Machine-learning estimates, not calculations

With ML-HSE06, we obtain for the N_O–P_O complex in beta-Ga₂O₃ a binding energy E_b for neutral defects (energy released on pairing) of 1.87 eV. Calculations on the C_Si–Lu_C complex in 4H-SiC with surrogate HSE06 yield a binding energy E_b for (C_Si-Lu_C)••• from C_Si× + Lu_C••• (energy released on pairing) of 2.5 eV. Calculations on the Nb_Hf–Zr_Hf complex in ferroelectric orthorhombic HfO₂ with ML-estimated HSE06 yield a binding energy E_b for (Nb_Hf-Zr_Hf)′′′ from Nb_Hf′′ + Zr_Hf′ (energy released on pairing) of 0.08 eV. Calculations on the Li_Ga–Ta_Ga complex in wurtzite GaN (P6₃mc, hexagonal) with surrogate HSE06 yield a binding energy E_b for (Li_Ga-Ta_Ga)× from Li_Ga′′ + Ta_Ga•• (energy released on pairing) of 2.18 eV.